These calculated values have been blurred a little, so none is exact

At the approximate r2SCAN level, As atom at an interstitial site with charge -1 in wurtzite AlN shows an activation energy for migration (in all three dimensions) of 1.84 eV.